Surrogate-model predictions

monoclinic HfO2 (P21/c), As on O's site next to W on Hf's site by ML-estimated hybrid DFT (HSE06) (remark: shallow levels aren't counted) → transition level above valence band (-1/-2) 4.97 eV